Estimates, from a fitted model

For each compound: ML-estimated E_g [eV]; ML-estimated heat of formation [eV/atom]; ML-estimated room-temperature thermal conductivity [W m⁻¹ K⁻¹]; ML-estimated shear modulus μ [GPa]; ML-estimated melting temperature T_m [K]
Ca4NaBi3O9 (#40) 3.29, -2.25, 1.47, 33.9, 1427
Hg4P2Cl3 2.02, -0.52, 0.79, 12.7, 605
Mg3LaScO6 5.61, -3.40, 3.20, 81, 2184
In1.57Cu0.43Se2.7 1.09, -0.59, 2.27, 17.9, 1227
Ge3P0.7As1.3 0.78, -0.07, 5.2, 37.6, 812
LaGaH6 (R-3m) 2.80, -0.24, 3.00, 30.7, 778
Mg0.18Zn0.82O (P63mc) 3.63, -2.04, 16.1, 45.0, 2105
AgBi(SnSe3)2 0.90, -0.36, 0.58, 15.5, 915
InBi2S4F 1.37, -0.79, 0.79, 24.9, 1113
BaV2P2O11 2.46, -2.65, 2.28, 37.5, 1200
Zn2SbN2.98As0.02 1.67, -0.09, 17.4, 70, 1474
Zr3Ti2Cu3Pb2O15 2.18, -2.51, 1.85, 59, 1641
Mg3P1.9As0.1O8 7.45, -2.99, 3.71, 49.5, 1636
Ca3ZrSn1.4Ge0.6S9 1.79, -1.52, 0.96, 25.3, 1284
EuKSiO4 (#4) 3.21, -3.12, 3.67, 37.1, 1630
KTe2AlO6 4.29, -1.91, 1.75, 27.1, 1136
Cu1.72Zn0.96Hg0.2Sn0.99Se4 (#82) 0.85, -0.47, 2.03, 24.3, 1094
Cs3In2P3S12 (#14) 2.77, -0.88, 0.81, 9.6, 953
CuGa0.2Cr0.8O2 2.99, -1.70, 3.71, 60, 1811
Ga0.96B0.04N 3.39, -0.73, 40.1, 120, 2127
In0.96Tb0.04Ag1.75Fe5.75Se11 0.31, -0.39, 1.52, 17.0, 1091
In0.98Ga1.02HgSe4 1.73, -0.58, 1.05, 18.7, 1132
KFeTiO4 (#57) 2.17, -2.48, 2.91, 31.5, 1458
Ca2NCl 3.05, -1.81, 4.79, 43.3, 1780
Ca4N2Cl3 2.79, -2.01, 2.91, 28.9, 1305
GeBr3 3.85, -0.72, 1.07, 4.85, 301
NaSn2BO6 4.00, -2.16, 4.66, 62, 1709
Ag13ReO6 0.89, -0.27, 0.89, 20.3, 1129
Ag2HgGeS4 1.82, -0.30, 0.51, 17.0, 1094
AgS3SbSr 1.91, -0.95, 0.58, 19.3, 1035
Mo2SCl2 1.78, -0.93, 2.28, 19.1, 966
BaY2MnS5 1.93, -2.10, 1.15, 33.6, 1775